Within ML-r²SCAN, Hf3Bi deposited on amorphous Al2O3, with 7 O/nm² at the interface (remark: a learned potential made the glass; this method failed a lab check) is found to have an EWF of 3.72 eV.
Within ML-r²SCAN, crystalline V3HfN4 on amorphous HfO2 (remark: a learned potential made the glass; this method failed a lab check) is found to have an EWF of 3.78 eV.
Within ML-r²SCAN, crystalline TaRe on amorphous ZrO2 (remark: a learned potential made the glass; this method failed a lab check) is found to have an EWF of 3.86 eV.
Ga3Os deposited on amorphous Al2O3 was studied in ML-r²SCAN (remark: a learned potential made the glass; this method failed a lab check), where its EWF equals 3.86 eV.
Within ML-r²SCAN, Ca3Ni deposited on amorphous Al2O3 (remark: a learned potential made the glass; this method failed a lab check) is found to have an EWF of 3.26 eV.
Within ML-r²SCAN, BeHf deposited on amorphous Al2O3 (remark: a learned potential made the glass; this method failed a lab check) is found to have an EWF of 3.64 eV.
NiSi3 deposited on amorphous ZrO2 was studied in ML-r²SCAN (remark: a learned potential made the glass; this method failed a lab check), where its EWF equals 3.88 eV.
Within ML-r²SCAN, Bi3Ir deposited on amorphous ZrO2 (remark: a learned potential made the glass; this method failed a lab check) is found to have an EWF of 4.30 eV.
In3Sn on amorphous HfO2 was studied in ML-r²SCAN (remark: a learned potential made the glass; this method failed a lab check), where its EWF equals 4.03 eV.
Within ML-r²SCAN, Fe3Tc deposited on amorphous SiO2 (remark: a learned potential made the glass; this method failed a lab check) is found to have an EWF of 4.24 eV.
Within ML-r²SCAN, crystalline Nb3Ga deposited on amorphous HfO2, with 7 O/nm² at the interface (remark: a learned potential made the glass; this method failed a lab check) is found to have an EWF of 4.17 eV.
Within ML-r²SCAN, FeRu deposited on amorphous HfO2 (remark: a learned potential made the glass; this method failed a lab check) is found to have an EWF of 4.32 eV.
Within ML-r²SCAN, Ni3Al deposited on amorphous ZrO2 (remark: a learned potential made the glass; this method failed a lab check) is found to have an EWF of 4.17 eV.
Within ML-r²SCAN, crystalline Mo3ZrN4 deposited on amorphous Al2O3 (remark: a learned potential made the glass; this method failed a lab check) is found to have an EWF of 3.43 eV.
crystalline RuZn deposited on amorphous HfO2, with 4.5 O/nm² at the interface was studied in ML-r²SCAN (remark: a learned potential made the glass; this method failed a lab check), where its EWF equals 5.08 eV.
Pb3Ir deposited on amorphous HfSiO4, with 4.5 O/nm² at the interface was studied in ML-r²SCAN (remark: a learned potential made the glass; this method failed a lab check), where its EWF equals 4.78 eV.
Within ML-r²SCAN, Ru3Cu on amorphous ZrO2 (remark: a learned potential made the glass; this method failed a lab check) is found to have an EWF of 4.38 eV.
Within ML-r²SCAN, Cu3Mo deposited on amorphous HfO2 (remark: a learned potential made the glass; this method failed a lab check) is found to have an EWF of 3.97 eV.
Within ML-r²SCAN, IrNb deposited on amorphous HfSiO4 (remark: a learned potential made the glass; this method failed a lab check) is found to have an EWF of 4.25 eV.
Within ML-r²SCAN, Ba3Rh on amorphous Al2O3 (remark: a learned potential made the glass; this method failed a lab check) is found to have an EWF of 3.24 eV.
AuZr on amorphous Al2O3 was studied in ML-r²SCAN (remark: a learned potential made the glass; this method failed a lab check), where its EWF equals 3.84 eV.
Ag3Pb deposited on amorphous SiO2 was studied in ML-r²SCAN (remark: a learned potential made the glass; this method failed a lab check), where its EWF equals 4.00 eV.
Within ML-r²SCAN, Fe3La on amorphous ZrO2 (remark: a learned potential made the glass; this method failed a lab check) is found to have an EWF of 3.60 eV.
Within ML-r²SCAN, largely disordered MoY deposited on amorphous Al2O3, with 7 O/nm² at the interface (remark: a learned potential made the glass; this method failed a lab check) is found to have an EWF of 3.12 eV.